Machine-learning estimates, not calculations

F-43m AlAs(111)A on P-3m1 SrZn2P2(0001) was studied in estimated r2SCAN+rVV10, where its work of separation W_sep equals 1.3 J m-2.
Within estimated r2SCAN+rVV10, an AuSn (101̄0)/Nb₃Si₂ (100) stack is found to have a work of separation W_sep of 2.5 J m-2.
a PdGe (011)/RuAl (110) stack was studied in estimated r2SCAN+rVV10, where its work of separation W_sep equals 2.8 J m-2.
Within estimated r2SCAN+rVV10, a Hf₂Si (211)/Ag₂F (101̄0) stack is found to have a work of separation W_sep of 3.2 J m-2.
Within estimated r2SCAN+rVV10, a HfGe₂ (001)/Cr₂AlC (0001) stack is found to have a work of separation W_sep of 4.1 J m-2.
Within estimated r2SCAN+rVV10, a ZrTe (112̄0)/InTe (111) stack is found to have a work of separation W_sep of 1.2 J m-2.
Within estimated r2SCAN+rVV10, Fm-3m LaTe(100) on Pm-3m Ti3AlN(100) is found to have a work of separation W_sep of 1.3 J m-2.
Ibam Ti6Ge5(010) on F-43m SiC(110) was studied in estimated r2SCAN+rVV10 (remark: this method failed a lab check: work of separation), where its work of separation W_sep equals 2.9 J m-2.
P-6m2 TaN(10-10) on P-3m1 Ta2C(10-10) was studied in estimated r2SCAN+rVV10, where its work of separation W_sep equals 3.9 J m-2.
Within estimated r2SCAN+rVV10, a NaBr (100)/RbI (110) stack is found to have a work of separation W_sep of 0.2 J m-2.
Within estimated r2SCAN+rVV10, a CuScS₂ (112̄0)/NbRuSb (100) stack is found to have a work of separation W_sep of 1.9 J m-2.
Within estimated r2SCAN+rVV10, a LaP (100)/BaBiO₃ (111) stack is found to have a work of separation W_sep of 1.6 J m-2.
Within estimated r2SCAN+rVV10, a TiSb₂ (101)/Zr₂Si (101) stack is found to have a work of separation W_sep of 3.1 J m-2.
a PaIr₃ (100)/KNiF₃ (100) stack was studied in estimated r2SCAN+rVV10 (remark: this method failed a lab check: work of separation), where its work of separation W_sep equals 1.7 J m-2.
Within estimated r2SCAN+rVV10, P-3m1 MgBe2N2(0001) on R-3 ZnTiO3(0001) is found to have a work of separation W_sep of 1.9 J m-2.
Within estimated r2SCAN+rVV10, Fm-3m NbC(100) on Pnma Cr3C(010) is found to have a work of separation W_sep of 4.6 J m-2.
Within estimated r2SCAN+rVV10, Fm-3m Cu(110) on I4/mmm Sr4As2O(101) (remark: this method failed a lab check: work of separation) is found to have a work of separation W_sep of 1.5 J m-2.
a Ti₂AlN (0001)/Fe₃O₄ (111) stack was studied in estimated r2SCAN+rVV10, where its work of separation W_sep equals 4.3 J m-2.
Within estimated r2SCAN+rVV10, Pm-3m YbHg(100) on P212121 BaGeO3(001) (remark: this method failed a lab check: work of separation) is found to have a work of separation W_sep of 1 J m-2.
Within estimated r2SCAN+rVV10, a CsAgO (110)/MoSe₂ (0001) stack is found to have a work of separation W_sep of 0.3 J m-2.
Within estimated r2SCAN+rVV10, Fm-3m Au(110) on Cmcm ZrSi(010) is found to have a work of separation W_sep of 2.5 J m-2.
Within estimated r2SCAN+rVV10, a Pt (100)/ScVO₄ (110) stack (remark: this method failed a lab check: work of separation) is found to have a work of separation W_sep of 1 J m-2.
Within estimated r2SCAN+rVV10, an AgCl (100)/cubic CuI (100) stack is found to have a work of separation W_sep of 0.4 J m-2.
a TiC (100)/CaTi₂O₄ (021) stack was studied in estimated r2SCAN+rVV10, where its work of separation W_sep equals 2.9 J m-2.
Within estimated r2SCAN+rVV10, a Cu₂CdSnS₄ (001)/LiF (100) stack is found to have a work of separation W_sep of 0.3 J m-2.
Within estimated r2SCAN+rVV10, an Y₂C₃ (110)/V₃B₂ (110) stack is found to have a work of separation W_sep of 3.4 J m-2.
Within estimated r2SCAN+rVV10, Re(0001) on PdCoO2(01−12) (delafossite structure) (remark: this method has passed no lab check, and failed one on pairs that react) is found to have a work of separation W_sep of 2.8 J m-2.
a LaRh₂ (110)/TmNiSb (110) stack was studied in estimated r2SCAN+rVV10 (remark: this method failed a lab check: work of separation), where its work of separation W_sep equals 2.6 J m-2.
Within estimated r2SCAN+rVV10, a Fe₂B (101)/PaAs (100) stack is found to have a work of separation W_sep of 3.4 J m-2.
a Ba₂HfS₄ (001)/K₂PtCl₆ (100) stack was studied in estimated r2SCAN+rVV10, where its work of separation W_sep equals 0.3 J m-2.
Within estimated r2SCAN+rVV10, a Pt₂Si₃ (0001)/Cu₂CdSiSe₄ (010) stack (remark: this method failed a lab check: work of separation) is found to have a work of separation W_sep of 1.2 J m-2.
a SrTiO₃ (100)/AgAuF₄ (100) stack was studied in estimated r2SCAN+rVV10, where its work of separation W_sep equals 1.1 J m-2.